Crystal & Symmetry & Functional & Remark & Result \\
\hline
La$_2$Si$_3$PdRh & C2, #5 & ML-r²SCAN & - & plasma frequency 2.86 eV \\
a-Ga$_{0.93}$Zn$_{0.07}$O$_{1.465}$ & - & ML-r2SCAN+rVV10 & a learned potential made the glass & formation energy per atom -1.98 eV/atom \\
Ca$_3$ScSb$_3$ & R3c, #161 & ML-r2SCAN+rVV10 & - & rigidity modulus 27.7 GPa \\
MnPd$_4$Au$_2$ & P1, #1 & ML-r²SCAN & - & rigidity modulus 46.3 GPa \\
Bi on InAlAs2(110) & - & ML-r²SCAN & - & interface energy per unit area 0.57 J m-2 \\
amorphous Si44Ge13Te43 & - & ML-r2SCAN with HSE06's shift & a learned potential made the glass; this method failed a lab check & predicted Tauc gap energy E$_T$ 0.88 eV \\
PaZr$_5$N$_6$(111) surface & C2/m, #12 & ML-RPBE & - & ΔE_Cl (RPBE) -2.41 eV \\
single-layer HfS$_2$ contacted by Rh (111) & - & ML-r2SCAN+rVV10 & - & unrelaxed work of separation W$_{sep}$ 1.64 J m-2 \\